Predictions of a model fitted to DFT for possibly hypothetical materials (not simulated directly).

| Crystal | Functional | Remark | VBO (first layer relative to the second layer) [eV] |
|---|---|---|---|
| InAs0.75P0.25/In0.8125Al0.1875As0.6875Sb0.3125 on InP(001) | ML-HSE06 + SOC | this method failed a lab check | -0.41 |
| In0.6875Ga0.3125As0.75P0.25–In0.4375Ga0.5625As0.5625P0.4375 heterointerface, strained to GaAs (001) | ML-HSE06 + SOC | this method failed a lab check | 0.21 |
| GaAs/Zn0.0625Mg0.9375S on ZnSe(001) | ML-HSE06 + SOC | this method failed a lab check | 2.44 |
| GaAs0.125P0.875–AlAs0.9375Sb0.0625 heterointerface, strained to GaAs (001) | ML-HSE06 + SOC | this method failed a lab check | 0.17 |
| In0.3125Al0.6875As0.75Sb0.25–AlAs0.875Sb0.125 heterointerface, strained to InP (001) | ML-HSE06 + SOC | this method failed a lab check | 0.23 |
| In0.375Ga0.625N–Al0.25Ga0.75N heterointerface, strained to ZnO (0001) | ML-HSE06 + SOC | this method failed a lab check | 0.45 |
| In0.125Ga0.875As–In0.25Al0.5625Ga0.1875As0.3125P0.6875 heterointerface, strained to GaAs (001) | ML-HSE06 + SOC | this method failed a lab check | 0.65 |
| In0.5Ga0.5As0.5625P0.4375/In0.5Ga0.5As0.125P0.875 on In0.269Ga0.731As(110) | ML-HSE06 + SOC | this method failed a lab check | 0.18 |
| In0.25Al0.125Ga0.625As–Al0.75Ga0.25As heterointerface, strained to GaAs (001) | ML-HSE06 + SOC | this method failed a lab check | 0.46 |
| Al0.75Ga0.25As/In0.6875Ga0.3125As0.1875P0.8125 on GaAs(001) | ML-HSE06 + SOC | this method failed a lab check | -0.15 |
| GaAs0.875Sb0.125/In0.25Al0.75P on GaAs(001) | ML-HSE06 + SOC | this method failed a lab check | 1.06 |
| Al0.25Ga0.75As0.5P0.5–In0.25Ga0.75As0.75P0.25 heterointerface, strained to ZnSe (001) | ML-HSE06 + SOC | this method failed a lab check | -0.28 |